Approximate values from a learned model for possibly hypothetical materials (not simulated directly):

crystal  method  interfacial energy per unit area (γ_int) [J/m2]
HfRh on ZnS(110)  ML-r²SCAN  0.1
HfPd3 on an AlP(110) substrate  ML-r²SCAN  1.2
Mo3Os on Ge(110)  ML-r²SCAN  1.2
Mo5Si3 on a SiGe(110) substrate  ML-r²SCAN  1.5